Machine-learning estimates, not calculations

I4/mcm Fe2B(001) on a Pm-3m LuMg(100) substrate by ML-predicted r²SCAN+rVV10 -> work of separation 4.29 J/m²